# ML estimates for real and hypothetical materials

When AlPd on Al2O3, with 2 interfacial O atoms per nm² is calculated with ML-r2SCAN meta-GGA (remark: a learned potential made the glass; this method failed a lab check), the effective work function is 4.40 eV. When RbNdS2(10-14)/CuAlTe2(110) is calculated with ML-r2SCAN+rVV10 with HSE06 band edges (remark: 4f levels left out), the valence offset (film less substrate) is -1.51 eV. We ran ML-r2SCAN meta-GGA on SiO2–TiO2–MgO–Ta2O5 glass (38.7 mol% SiO2, 31.2 mol% TiO2, 22.6 mol% MgO, 7.5 mol% Ta2O5) (remark: a learned potential made the glass) and found that its predicted gap with tail states is 3.21 eV. We ran ML-HSE06 hybrid DFT on Sr2NbN3 (space group C2/c) and found that its electronic permittivity is 5.19. We ran ML-r2SCAN+rVV10 on BeMgC (space group P63/mmc) and found that its shear modulus is 131 GPa. When Pd6ScSb (space group P4/mmm) is calculated with ML-r2SCAN meta-GGA, the shear modulus is 61 GPa. When Mo(110) deposited on Si-terminated W5Si3(110) is calculated with ML-r2SCAN+rVV10 (remark: this method failed a lab check), the work of separation is 4.33 J/m². We ran ML-r2SCAN+rVV10 with HSE06 band edges on CuAu(101) on Mg-ended KMgF3(001) (cubic perovskite structure) and found that its electron barrier is 4.99 eV.